1. Ba14ZnPtO16 [Pmmm, orthorhombic]: ML-r²SCAN+U bulk modulus B 79 GPa
2. CuZn3BS5 [C2221]: ML-r²SCAN bulk modulus B 91 GPa
3. In3Au5 [P3m1, trigonal]: ML-r²SCAN bulk modulus B 93 GPa
4. NiFe2S3 [P1]: ML-r²SCAN+rVV10 bulk modulus B 60 GPa
5. Fr2NaP3S9 [I-43m, cubic]: ML-r²SCAN+rVV10 bulk modulus B 17 GPa
6. K2Mg2O3 [R32, rhombohedral]: ML-r²SCAN+rVV10 bulk modulus B 70 GPa
7. Cs4CuTa3F22 [P-1, triclinic]: ML-r²SCAN+rVV10 bulk modulus B 19 GPa
8. Ag15CuTa15NbO48 [R3]: ML-r²SCAN bulk modulus B 173 GPa
9. La2YGe3B3 [I4/mmm, tetragonal]: ML-r²SCAN bulk modulus B 95 GPa
10. K2Hg6S7 [P4_2nm, tetragonal]: ML-r²SCAN+rVV10 bulk modulus B 37 GPa
11. BaSr3Tm4Sn8Ge4 [R3m, rhombohedral]: ML-r²SCAN bulk modulus B 52 GPa
12. Y2ReCuC [P4/mmm, tetragonal]: ML-r²SCAN bulk modulus B 125 GPa
13. FeRh5Co6 [Immm]: ML-r²SCAN bulk modulus B 215 GPa
14. Rb3Na3Fe2F12 [Ia-3d]: ML-r²SCAN+U bulk modulus B 40 GPa
15. Ac5AgS4 [P4/mmm, tetragonal]: ML-r²SCAN bulk modulus B 67 GPa
16. GdCuS2 [P2_1/c, monoclinic]: ML-r²SCAN+rVV10 bulk modulus B 86 GPa
17. Ba2NAu3P4 [P-4m2, tetragonal]: ML-r²SCAN bulk modulus B 86 GPa
18. Ca5Mg4Ga [P4/mmm, tetragonal]: ML-r²SCAN bulk modulus B 28 GPa
19. SrCu6Te9C6 [I-4m2]: ML-GGA-PBEsol bulk modulus B 54 GPa
20. Mn6RhGa5 [Immm, orthorhombic]: ML-r²SCAN bulk modulus B 104 GPa
21. WCd11As24 [C222, orthorhombic]: ML-r²SCAN bulk modulus B 48 GPa
22. BiCu3Co4O12 [Im-3, cubic]: ML-r²SCAN+U bulk modulus B 241 GPa
23. Ca3MgAg4 [P4/mmm, tetragonal]: ML-r²SCAN bulk modulus B 44 GPa
24. V2O2N [Fmm2]: ML-GGA-PBEsol bulk modulus B 276 GPa